ML-r2SCAN+rVV10 predicts that Tl (0001) in contact with Pt2Si (101) (remark: this method failed a lab check) has a work of separation of 1.70 J/m².
ML-r2SCAN+rVV10 gives Ti (0001) in contact with RuO2 (101) (remark: this method failed a lab check) a work of separation of 6.10 J/m².
ML-r2SCAN+rVV10 gives CoAl (110) in contact with Sn-terminated SrSnO3 (010) (remark: this method failed a lab check) a work of separation of 2.15 J/m².
ML-r2SCAN+rVV10 gives Cr (110) in contact with Bi2O3 (−101) (remark: this method failed a lab check) a work of separation of 2.20 J/m².
ML-r2SCAN+rVV10 gives Au (001) in contact with ThO2 (111) (remark: this method failed a lab check) a work of separation of 0.84 J/m².
ML-r2SCAN+rVV10 gives Sc (0001) in contact with MoB (112) (remark: this method failed a lab check) a work of separation of 4.16 J/m².
ML-r2SCAN+rVV10 predicts that Cu(001) on Bi2O3(−101) (bismite structure) (remark: this method failed a lab check) has a work of separation of 0.88 J/m².
ML-r2SCAN+rVV10 gives CoAl (110) in contact with bixbyite-type In2O3 (110) (remark: this method failed a lab check) a work of separation of 2.04 J/m².
ML-r2SCAN+rVV10 gives Sr(111) on Mo-ended Mo3Si(110) (A15 structure) (remark: this method failed a lab check) a work of separation of 2.10 J/m².
ML-r2SCAN+rVV10 gives Sb (0001) in contact with Sr-terminated SrZrO3 (010) (remark: this method failed a lab check) a work of separation of 0.35 J/m².
ML-r2SCAN+rVV10 predicts that TiN (001) in contact with LiAlO2 (100) (remark: this method failed a lab check) has a work of separation of 0.74 J/m².
ML-r2SCAN+rVV10 predicts that K(110) on TaB(111) (CrB structure) (remark: this method failed a lab check) has a work of separation of 1.08 J/m².
ML-r2SCAN+rVV10 gives In (101) in contact with Y2O3 (110) (remark: this method failed a lab check) a work of separation of 0.88 J/m².
ML-r2SCAN+rVV10 predicts that Al(001) on TaN-ended Ta2N(10−11) (ε-Fe2N structure) (remark: this method failed a lab check) has a work of separation of 2.43 J/m².
ML-r2SCAN+rVV10 predicts that CuAu (101) in contact with MgF2 (101) (remark: this method failed a lab check) has a work of separation of 0.48 J/m².
ML-r2SCAN+rVV10 predicts that CoAl (110) in contact with Ca-terminated CaSnO3 (010) (remark: this method failed a lab check) has a work of separation of 1.12 J/m².
ML-r2SCAN+rVV10 predicts that La (111) in contact with corundum-type Al2O3 (11−20) (remark: this method failed a lab check) has a work of separation of 1.77 J/m².
ML-r2SCAN+rVV10 gives Nb (110) in contact with WC-terminated W2C (110) (remark: this method failed a lab check) a work of separation of 4.95 J/m².
ML-r2SCAN+rVV10 gives AgMg (110) in contact with CuAlO2 (01−12) (remark: this method failed a lab check) a work of separation of 1.10 J/m².
ML-r2SCAN+rVV10 predicts that K (110) in contact with V-terminated SrVO3 (001) (remark: this method failed a lab check) has a work of separation of 1.30 J/m².
ML-r2SCAN+rVV10 gives Pt(001) on Ta2C(01−11) (anti-CdI2 structure) (remark: this method failed a lab check) a work of separation of 5.07 J/m².
ML-r2SCAN+rVV10 gives Ca (111) in contact with Mo-terminated Mo3Si (001) (remark: this method failed a lab check) a work of separation of 2.27 J/m².
ML-r2SCAN+rVV10 gives K (110) in contact with TaN-terminated ε-TaN-type TaN (0001) (remark: this method failed a lab check) a work of separation of 1.45 J/m².
ML-r2SCAN+rVV10 gives Li (110) in contact with YF3 (010) (remark: this method failed a lab check) a work of separation of 0.47 J/m².
ML-r2SCAN+rVV10 predicts that La(111) on SrSnO3(001) (orthorhombic perovskite structure) (remark: this method failed a lab check) has a work of separation of 3.40 J/m².
ML-r2SCAN+rVV10 predicts that Mo (110) in contact with WO2 (100) (remark: this method failed a lab check) has a work of separation of 2.77 J/m².
ML-r2SCAN+rVV10 gives Al (111) in contact with TaSi2 (10−11) (remark: this method failed a lab check) a work of separation of 2.46 J/m².
ML-r2SCAN+rVV10 predicts that Li (110) in contact with B-terminated TiB2 (0001) (remark: this method failed a lab check) has a work of separation of 3.85 J/m².
ML-r2SCAN+rVV10 gives TiN (001) in contact with InTaO4 (010) (remark: this method failed a lab check) a work of separation of 1.58 J/m².
ML-r2SCAN+rVV10 predicts that TiN(001) on WSi2(110) (molybdenum disilicide structure) (remark: this method failed a lab check) has a work of separation of 2.14 J/m².
ML-r2SCAN+rVV10 gives Pb (111) in contact with VSi-terminated V3Si (001) (remark: this method failed a lab check) a work of separation of 2.02 J/m².
ML-r2SCAN+rVV10 gives Pt (111) in contact with WO3 (001) (remark: this method failed a lab check) a work of separation of 0.57 J/m².